# Values estimated by a neural network for real and hypothetical materials (not simulated directly)

* KPrSe2O8(010) surface (P-1), from the bulk band edges: ML-r²SCAN (remark: 4f levels left out) ionization potential 7.7 eV
* Ta4Zn3Mg5O18(11-20) surface (P3), from the bulk band edges: ML-HSE ionization potential 8.3 eV
* KSrTaO4 (Pnma), (210) surface, from the bulk band edges: ML-HSE ionization potential 7.1 eV
* Nd2Tb4O10(20-3) surface (C2/m), from the bulk band edges: ML-HSE (remark: 4f levels left out) ionization potential 6.5 eV